Estimated by a model fitted to DFT

According to estimated HSE06, one P atom in place of a host O atom adjacent to Fe substituting for Ti in tetragonal SrTiO3 has a neutral-state association energy of 1.93 eV.
According to estimated HSE06, Zn in place of one Al atom beside a P atom occupying an O site in corundum (Al2O3) has a binding energy of the pair in charge state +4 of 3.45 eV.
At the ML-HSE06 level, the N vacancy paired with an extra, interstitial O atom in beta-Si3N4 (space group P63/m) shows a stabilization energy of the pair in v_N(+1) + O_i(0) → v_N–O_i(+1) of 2.93 eV.
At the estimated HSE06 level, the first-neighbour pair formed by the Ag_Si substitutional defect and a vacant Si site in silicon shows a stabilization energy of the pair in Ag_Si(0) + v_Si(-1) → Ag_Si–v_Si(-1) of 3.33 eV.
According to ML-predicted HSE06, a single Cu interstitial with substitutional S on the Ge site as its nearest neighbour in zinc-blende SiGe (space group F-43m) (an ordered alloy) has a pair binding energy (S_Ge(0) + Cu_i(+1) → S_Ge–Cu_i(+1)) of 1.06 eV.
According to ML-predicted HSE06, substitutional Cu on the Ga site immediately neighbouring the O-on-N substitution in wurtzite GaN has a neutral complex dissociation energy of 3.51 eV.
At the ML-estimated HSE06 level, Sr at a site normally held by Zr adjacent to one Zn atom in place of a host Hf atom in HfZrO4 (space group Pc) (an ordered alloy) shows a binding energy (positive if they attract) (Fermi level at the host's own trapped hole's level) of 0.86 eV.
According to ML-HSE06, the nearest-neighbour pair of S on the C sublattice and a single S atom replacing C in 4H-SiC (space group P63mc) has a binding energy evaluated at mid-gap of -1.72 eV.